Formula & Symmetry & Functional & αel [Å³ per formula unit] \\
\hline
K2ZnCoF6 & P4/mmm & ML-HSE06 & 9.4 \\
Ag6PVS8 & R3 & ML-HSE06 & 56.0 \\
KLa2HWO6 & Cc & ML-HSE06 & 18.1 \\
ScSb3Se6 & P21/m & ML-r2SCAN and r2SCAN+rVV10 & 52.7 \\
MgCaSe2 & P3m1 & ML-HSE06 & 13.9 \\
Y16Cr7P8RuO48 & P-1 & ML-r2SCAN+U and HSE06 & 54.0 \\
Bi2MgTe4 & C2/m & ML-HSE06 & 44.7 \\
Y2Ti4O11 & C2/c & ML-r2SCAN and HSE06 & 25.5 \\
FeGeB3Pt3O14 & P21 & ML-r2SCAN & 31.4 \\
Cu2MnO2 & C2/c & ML-r2SCAN+U and PBEsol+U & 10.1 \\
ZnInVO4F2 & Pna21 & ML-r2SCAN & 12.9 \\
PbSb2O4 & P21/c & ML-r2SCAN & 17.3 \\
NaZnZr2F11 & P-1 & ML-r2SCAN and HSE06 & 13.8 \\
GdAgBr2Cl2 & Cm & ML-r2SCAN+rVV10 and HSE06 & 19.2 \\
RbSmSiO4 & P212121 & ML-r2SCAN and r2SCAN+rVV10 & 10.4 \\
KH2SbO4 & Fdd2 & ML-r2SCAN & 9.0 \\